Values estimated by a neural network (not calculations)

tetragonal Ni2Nb (No. 139), Ni–Nb antisite pair, charge: 0 | ML-DFT (r2SCAN) | energy to exchange two nearby atoms 2.21 eV
trigonal VTa2TiC2 (No. 156) | ML-DFT (r2SCAN) | bulk modulus 236 GPa
tetragonal Ba3Ca2Si10Ni15 (No. 121) | ML-DFT (r2SCAN) | formation energy -0.53 eV per atom
monoclinic SiPtRh2Au2 (No. 5) | ML-DFT (r2SCAN) | formation energy -0.29 eV per atom
germanium in nickel at 450 K | ML-DFT (r2SCAN) | free energy of segregation to grain boundaries -0.39 eV
orthorhombic NiLu2O5 (No. 19) | ML-hybrid DFT (HSE06) | electronic permittivity 5.79
trigonal Sn2Ga2O3 (No. 147), (10-10) facet | ML-r²SCAN+rVV10 | surface energy 0.68 J/m²
In0.5Al0.3125Ga0.1875P/ZnS0.4375Te0.5625 on GaAs(110) | ML-HSE06 + spin-orbit coupling (remark: this method failed a lab check) | hole barrier from the first layer into the second -0.30 eV
NaSr2LiAs2O8 (Pnma), at 300 K | ML-DFT (r2SCAN) | isotopically pure lattice thermal conductivity 1.30 W/(m K)
niobium nitride/zinc telluride (110) Schottky contact | ML-DFT (r2SCAN) | interface energy 0.59 J/m²
VIrTe4 bilayer | ML-r²SCAN+rVV10 (remark: this method failed a lab check) | work of separation 0.413 J/m²
orthorhombic TcMoSc5C7 (No. 38) | ML-DFT (PBEsol) | formation energy -0.47 eV per atom